Neural-network predictions for real and hypothetical materials (not simulated directly):

When Ca2TeF2 in I4/mmm is calculated with ML-DFT-r2SCAN, the hole effective mass m_h* in the (001) plane is 0.39 m₀. When Sr2Nb2O7 in P-1 is calculated with ML-DFT-r2SCAN, the dE_g/dP is 11 meV/GPa. We ran ML-DFT-r2SCAN on rhombohedral Sr4AgGaAl2 in R-3m and found that its fraction of incident sunlight absorbed by an opaque specimen is 39.6 %. When tetragonal Li4Bi3 in P4/mmm is calculated with ML-DFT-r2SCAN, the interband imaginary permittivity ε″ at 1.5 eV is 3.36. When monoclinic Ag2SbZn2 in C2/m is calculated with ML-DFT-r2SCAN, the ε_2 at 633 nm is 25.6. We ran ML-DFT-r2SCAN on orthorhombic Ca4MnN4 in Pnma (at 300 K) and found that its lattice contribution to the thermal conductivity with 100 nm grains is 3.04 W m⁻¹ K⁻¹. When the Tl(0001)–wolframite-structured ZnWO4(010) interface is calculated with ML-r²SCAN+rVV10 (remark: this method failed a lab check), the Young–Dupré contact angle is 88 deg. We ran ML-DFT-r2SCAN on cubic Ge5Zn in P213 and found that its C_abs/V of a small sphere in water (700–1350 nm) is 2.08 μm²/μm³. When orthorhombic Sc4Ni3Ga in Pmm2 is calculated with ML-DFT-r2SCAN, the average imaginary part of the interband relative permittivity (800–2500 nm) is 41.3. We ran ML-r²SCAN+rVV10 on monoclinic In5SbS in Pm and found that its electronic density of states at the Fermi level N(E_F) is 0.316 per eV per atom. When rhombohedral HfP2Se6 in R3 is calculated with ML-r²SCAN+rVV10 and r²SCAN, the polaron-renormalised hole mass is 1.48 m₀. When tetragonal FeLu2O4 in I41/a is calculated with ML-r²SCAN+U, the bandwidth of the spin-wave dispersion is 6.3 meV.